Estimated by a model fitted to DFT

* Pbcn FeAl3Si2(001) on I-43m Li3NbO4(100): ML-estimated r2SCAN+rVV10 (remark: this method failed a lab check: work of separation) W_sep 1.32 J/m²
* film of tetragonal Sr₂TiO₄(001) on fluorite ThO₂(110): ML-estimated r2SCAN+rVV10 W_sep 1.59 J/m²
* Pm-3m CoAl(110) on P-6m2 WN(0001): ML-estimated r2SCAN+rVV10 W_sep 5.47 J/m²
* film of cubic LaMg(100) on orthorhombic BaTiO₃(010): ML-estimated r2SCAN+rVV10 (remark: this method failed a lab check: work of separation) W_sep 1.8 J/m²